Machine-learning estimates, not calculations

monoclinic HfO2 [P21/c, monoclinic], pair made of Si replacing Hf and P replacing Hf
functional: ML-estimated hybrid DFT (HSE06)
remark: shallow levels aren't counted
trap level E_t − E_v (2−/3−): 5.01 eV

C [Fd-3m], Sn on C's site next to Ti on C's site
functional: ML-predicted hybrid DFT (HSE06)
remark: shallow levels aren't counted
acceptor ionization energy (0/−): 4.06 eV

rutile TiO2 [P42/mnm, tetragonal], pair made of a Li interstitial and a F interstitial
functional: ML-predicted hybrid DFT (HSE06)
remark: shallow levels aren't counted
trap level E_t − E_v (2+/+): 0.44 eV

α-quartz SiO2 [P3221, trigonal], pair made of the O self-interstitial and a F interstitial
functional: estimated hybrid DFT (HSE06)
remark: shallow levels aren't counted
acceptor ionization energy (0/−): 3.04 eV

ZrSiO4 [I41/amd], Cd on Zr's site next to Cl on O's site
functional: ML-estimated hybrid DFT (HSE06)
remark: shallow levels aren't counted
trap level E_t − E_v (+/0): 0.63 eV

zinc blende SiGe [F-43m, cubic], pair made of S replacing Si and Pt replacing Si, ordered alloy phase
functional: estimated hybrid DFT (HSE06)
remark: shallow levels aren't counted
trap level E_t − E_v (+/0): 0.37 eV

sphalerite ZnTe, pair made of Sn replacing Zn and C replacing Zn
functional: ML-hybrid DFT (HSE06)
remark: shallow levels aren't counted
trap level E_t − E_v (2+/0): 0.93 eV

w-AlN, pair made of a Li interstitial and Ta replacing Al
functional: ML-estimated hybrid DFT (HSE06)
remark: shallow levels aren't counted
trap level E_t − E_v (2+/+): 3.58 eV

monoclinic ZrO2 [P21/c, monoclinic], pair made of Na replacing Zr and Ge replacing Zr
functional: ML-hybrid DFT (HSE06)
remark: shallow levels aren't counted
acceptor ionization energy (0/−): 0.72 eV

4H-SiC, pair made of Sb replacing Si and O replacing C
functional: ML-hybrid DFT (HSE06)
remark: shallow levels aren't counted
trap level E_t − E_v (2+/+): 0.92 eV

InGaZnO4 [P2/m, monoclinic], pair made of antisite In on the Ga sublattice and Be replacing In, ordered alloy phase
functional: ML-estimated hybrid DFT (HSE06)
remark: shallow levels aren't counted
trap level E_t − E_v (2+/+): 0.04 eV

CuAu-I ordered InGaAs2 [P-4m2], O on As's site next to O on As's site, an ordered alloy
functional: ML-predicted hybrid DFT (HSE06)
remark: shallow levels aren't counted
trap level E_t − E_v (2+/0): 0.48 eV

HfZrO4 [Pc, monoclinic], pair made of antisite Zr on the O sublattice and K replacing Hf, ordered alloy phase
functional: ML-estimated hybrid DFT (HSE06)
remark: shallow levels aren't counted
trap level E_t − E_v (+/−): 3.71 eV

wurtzite GaN, pair made of Sn replacing Ga and Mo replacing Ga
functional: surrogate hybrid DFT (HSE06)
remark: shallow levels aren't counted
trap level E_t − E_v (3+/2+): 1.05 eV

zinc blende InP [F-43m, cubic], pair made of Mo replacing In and F replacing P
functional: surrogate hybrid DFT (HSE06)
remark: shallow levels aren't counted
trap level E_t − E_v (+/0): 1.17 eV

MgO [Fm-3m, cubic], pair made of P replacing Mg and As replacing O
functional: surrogate hybrid DFT (HSE06)
remark: shallow levels aren't counted
trap level E_t − E_v (3+/2+): 1.57 eV

monoclinic Ga2O3, pair made of Cl replacing O and Cd replacing Ga
functional: ML-predicted hybrid DFT (HSE06)
remark: shallow levels aren't counted
trap level E_t − E_v (+/0): 0.53 eV

rhombohedral perovskite LaAlO3, pair made of W replacing La and Lu replacing La
functional: ML-hybrid DFT (HSE06)
remark: shallow levels aren't counted
trap level E_t − E_v (3+/2+): 2.55 eV

beta-Si3N4, pair made of S replacing N and Be replacing Si
functional: ML-hybrid DFT (HSE06)
remark: shallow levels aren't counted
trap level E_t − E_v (2+/+): 0.03 eV

Si2N2O [Cmc21], vacancy of Si next to interstitial H
functional: ML-estimated hybrid DFT (HSE06)
remark: shallow levels aren't counted
acceptor ionization energy (0/−): 1.91 eV

diamond cubic Si [Fd-3m], interstitial Co next to interstitial Co
functional: ML-estimated hybrid DFT (HSE06)
remark: shallow levels aren't counted
trap level E_t − E_v (2+/+): 0.64 eV

zinc blende GaAs, pair made of Ti replacing Ga and F replacing As
functional: ML-estimated hybrid DFT (HSE06)
remark: shallow levels aren't counted
acceptor ionization energy (0/−): 1.12 eV

α-Al2O3 [R-3c, rhombohedral], pair made of a Co interstitial and Hf replacing Al
functional: surrogate hybrid DFT (HSE06)
remark: shallow levels aren't counted
trap level E_t − E_v (4+/3+): 0.49 eV

α-quartz GeO2, pair made of Ta replacing Ge and P replacing O
functional: ML-hybrid DFT (HSE06)
remark: shallow levels aren't counted
trap level E_t − E_v (4+/3+): 0.88 eV

wurtzite ZnO, pair made of Hf replacing Zn and Ge replacing Zn
functional: ML-estimated hybrid DFT (HSE06)
remark: shallow levels aren't counted
trap level E_t − E_v (2+/+): 2.35 eV

tetragonal SrTiO3 [I4/mcm], P on Ti's site next to interstitial Na
functional: surrogate hybrid DFT (HSE06)
remark: shallow levels aren't counted
trap level E_t − E_v (2+/+): 3.35 eV

2H-MoS2, pair made of a Ni interstitial and Fe replacing Mo
functional: ML-hybrid DFT (HSE06)
remark: shallow levels aren't counted
trap level E_t − E_v (+/0): 0.75 eV

zinc-blende AlAs [F-43m], S on As's site next to interstitial Ni
functional: ML-predicted hybrid DFT (HSE06)
remark: shallow levels aren't counted
trap level E_t − E_v (+/−): 2.03 eV

ceria (CeO2), pair made of Zr replacing Ce and Si replacing O
functional: estimated hybrid DFT (HSE06)
remark: shallow levels aren't counted
trap level E_t − E_v (4+/2+): 2.11 eV

HfSiO4 [I41/amd, tetragonal], pair made of the Si self-interstitial and Fe replacing Hf
functional: ML-estimated hybrid DFT (HSE06)
remark: shallow levels aren't counted
trap level E_t − E_v (2+/0): 3.84 eV

cubic Sc2O3 [Ia-3], Sn on Sc's site next to interstitial Ni
functional: ML-predicted hybrid DFT (HSE06)
remark: shallow levels aren't counted
trap level E_t − E_v (3+/2+): 1.95 eV